Bi2Ti2Se7 (Ima2, No. 46); ML-DD-r²SCANH with spin-orbit coupling; estimated E_gap: 0.81 eV
K2SnN2 (C2/m), (010) surface, from the bulk band edges; ML-HSE06; E_vac − E_VBM: 3.33 eV
CaZnMo2O8 (I41/a), Ca migration by the interstitial mechanism, charge: 2, path: the easiest; ML-r²SCAN on a learned potential's paths; activation energy for migration: 0.68 eV
ML BiOI/NiSi2(111); ML-r²SCAN+rVV10 with HSE06 band edges (remark: this method failed a lab check); n-type barrier height: -0.25 eV
Sr9As5PbCl5 (I41/amd, No. 141), at T = 300 K; ML-r²SCAN+rVV10; phonon thermal conductivity of the isotopically pure crystal: 1.98 W/m-K
CaAu2SnSe4 (I222, No. 23); ML-r2SCAN; average linear thermal expansion coefficient at 300 K: 13.6 10⁻⁶/K
La4Hf2CuBiPd9 (P-4m2, No. 115); ML-r2SCAN (remark: without LO-TO splitting); highest phonon wavenumber at q = 0 (without LO–TO splitting): 174 cm⁻¹
P-3m1 HfS2(0001) on R-3 NaBiO3(0001); ML-r²SCAN+rVV10 with HSE06 band edges; valence band step from the substrate to the film: 0.43 eV
Ho3Co2Ge4 (C2/m, No. 12); ML-r2SCAN; unscreened plasma frequency ωp from the r²SCAN functional: 2.19 eV
TbAs3S6 (P21/m, No. 11), interstitial H; ML-r²SCAN+rVV10 with HSE06 band edges (remark: further charges may be stable; 4f levels left out); transition level ε(+/0) measured from the VBM: 1.13 eV
InGaAs (In fraction 0.5)/AlGaSb (Al fraction 0.75) heterostructure, (001) orientation, at the in-plane lattice constant of In0.75Al0.25As; ML-HSE06 with spin–orbit coupling (remark: this method failed a lab check); conduction band step from the first layer to the second layer: 1.06 eV
Fe(110) on ScPO4(100) (zircon structure); ML-r²SCAN+rVV10 (remark: this method failed a lab check); work of separation W_sep: 0.97 J/m^2
VFe4Ni (Pmma, No. 51); ML-r2SCAN; modulus of rigidity: 83 GPa
cubic LaPb3(100)/zinc-blende BeTe(111)B interface, fit 2; ML-r²SCAN+rVV10 (remark: this method failed a lab check); work of separation W_sep: 1.20 J/m^2
Si46H28C11N15 glass (ρ = 2.032 g/cm³); ML-r²SCAN+rVV10 (remark: a learned potential made the glass); Young's modulus: 86 GPa
Mo2RuNi2 (P4/mnc); ML-r2SCAN; modulus of rigidity: 118 GPa
BaV(PO4)2 (C2/m); ML-r²SCAN+U; ΔEf: -2.80 eV atom⁻¹
In3GaSb3Pb4O17 (P4mm, No. 99); ML-r²SCANh; ΔEf: -1.56 eV atom⁻¹
ZrSnGe (C2/m, No. 12); ML-r2SCAN; electron-phonon resistivity at 300 K: 23.4 μΩ-cm
Na3Y3Hf6N4O8 (101) surface (I4mm, No. 107); ML-RPBE; energy of hydrogen adsorption with the revised Perdew–Burke–Ernzerhof (RPBE) functional: -0.72 eV
Y5FeCoRu (Cmcm, No. 63); ML-r2SCAN; K0: 61 GPa
KClO4 (Pnma); ML-r2SCAN; effective mass (holes): 11.7 mₑ
GaSb/Al0.25Ga0.75As0.5Sb0.5 on InP(001); ML-HSE06 with spin–orbit coupling (remark: this method failed a lab check); valence band step from the second layer to the first layer: 0.59 eV
C10H16CdLi6CaO2 (C2/c); ML-r²SCAN+rVV10; estimated E_gap: 3.77 eV